Surrogate-model predictions

| formula | theory | remark | result |
|---|---|---|---|
| cubic YPo(100) deposited on tetragonal Mg2NF(001) | estimated r²SCAN+rVV10 | this method failed a lab check: work of separation | separation work 0.71 J m-2 |
| hexagonal AuSn(10-11) deposited on cubic ZnS(110) | estimated r²SCAN+rVV10 | this method failed a lab check: work of separation | separation work 0.64 J m-2 |
| tetragonal Ba2PbO4(001) deposited on cubic Cu3TaTe4(100) | estimated r²SCAN+rVV10 | - | separation work 0.79 J m-2 |
| cubic Ca(100) deposited on tetragonal NaMgAs(101) | estimated r²SCAN+rVV10 | this method failed a lab check: work of separation | separation work 0.78 J m-2 |
| Ti(0001) on Mg-ended KMgF3(001) (cubic perovskite structure) | estimated r²SCAN+rVV10 | this method failed a lab check: a work of adhesion's change between two substrates | ideal work of separation (W_sep) 0.79 J m-2 |
| Fm-3m Al(111) on Pm-3n Mo3Ge(100) | estimated r²SCAN+rVV10 | - | separation work 3.87 J m-2 |
| orthorhombic NiGe(101) deposited on cubic ZrMo2(110) | estimated r²SCAN+rVV10 | - | separation work 4.2 J m-2 |
| CoAl(110)/Mo2N(101) interface | estimated r²SCAN+rVV10 | this method has passed no lab check, and failed one on pairs that react | ideal work of separation (W_sep) 3.48 J m-2 |
| Fm-3m Ag(100) on Pm-3m ThRh3(100) | estimated r²SCAN+rVV10 | - | separation work 3.62 J m-2 |
| hexagonal MnSb(10-11) deposited on tetragonal MgGeAs2(110) | estimated r²SCAN+rVV10 | this method failed a lab check: work of separation | separation work 1.19 J m-2 |
| Pm-3m CuAu3(111) on P4/nmm BiOI(001) | estimated r²SCAN+rVV10 | this method failed a lab check: work of separation | separation work 0.44 J m-2 |
| trigonal NiTe2(0001) deposited on orthorhombic Ru5Si3(100) | estimated r²SCAN+rVV10 | - | separation work 2.43 J m-2 |
| cubic LaTe(100) deposited on tetragonal TaAs(101) | estimated r²SCAN+rVV10 | - | separation work 2.03 J m-2 |
| Al(001) on BaO(110) (rock salt structure) | estimated r²SCAN+rVV10 | this method failed a lab check: a work of adhesion's change between two substrates | ideal work of separation (W_sep) 1.45 J m-2 |
| P63/mmc Ti3Al(0001) on Fd-3m Ge(110) | estimated r²SCAN+rVV10 | this method failed a lab check: work of separation | separation work 3.08 J m-2 |
| P4/mmm PdHg(110) on P42/n Nb3Si(100) | estimated r²SCAN+rVV10 | - | separation work 2.85 J m-2 |
| hexagonal WC(10-10) deposited on hexagonal Ti2AlN(10-10) | estimated r²SCAN+rVV10 | - | separation work 3.09 J m-2 |
| I-42m NiSi3P4(100) on Pnma SrGd2O4(001) | estimated r²SCAN+rVV10 | - | separation work 0.73 J m-2 |
| trigonal Ti6O(10-10) deposited on cubic Yb(100) | estimated r²SCAN+rVV10 | - | separation work 2.07 J m-2 |
| Ca(001)/Co-ended CoSi(111) interface | estimated r²SCAN+rVV10 | this method has passed no lab check, and failed one on pairs that react | ideal work of separation (W_sep) 2.39 J m-2 |
| Pnma IrGe(001) on Ibam SiS2(110) | estimated r²SCAN+rVV10 | this method failed a lab check: work of separation | separation work 0.43 J m-2 |
| tetragonal TaRu(110) deposited on hexagonal AlB2(0001) | estimated r²SCAN+rVV10 | - | separation work 4.54 J m-2 |
| tetragonal BaTiO3(110) deposited on cubic Si(110) | estimated r²SCAN+rVV10 | - | separation work 1.95 J m-2 |
| rhombohedral PdCoO2(01-12) deposited on cubic PmPo(100) | estimated r²SCAN+rVV10 | - | separation work 2.12 J m-2 |
| hexagonal PtSn(10-11) deposited on tetragonal CaHBr(001) | estimated r²SCAN+rVV10 | this method failed a lab check: work of separation | separation work 0.37 J m-2 |
| tetragonal V3S(110) deposited on tetragonal CdSiAs2(110) | estimated r²SCAN+rVV10 | this method failed a lab check: work of separation | separation work 1.8 J m-2 |
| hexagonal CrSb(0001) deposited on rhombohedral RbLaO2(0001) | estimated r²SCAN+rVV10 | this method failed a lab check: work of separation | separation work 0.42 J m-2 |
| tetragonal Hf2Si(101) deposited on cubic PaAs(100) | estimated r²SCAN+rVV10 | - | separation work 2.52 J m-2 |
| orthorhombic Ta3S2(010) deposited on hexagonal Ru(0001) | estimated r²SCAN+rVV10 | - | separation work 1.71 J m-2 |
| cubic Co2MnAl(100) deposited on tetragonal VNi3(101) | estimated r²SCAN+rVV10 | - | separation work 4.91 J m-2 |
| tetragonal W5Si3(100) deposited on tetragonal Ag2BaGeS4(001) | estimated r²SCAN+rVV10 | this method failed a lab check: work of separation | separation work 1.44 J m-2 |
| F-43m GaSb(111)A on I4/mcm TlInTe2(100) | estimated r²SCAN+rVV10 | - | separation work 0.45 J m-2 |